ML-r2SCAN+rVV10 gives lead zirconate (100)/iron(II) fluoride (110) (remark: this method failed a lab check) a work of separation per unit area of 0.88 J/m^2.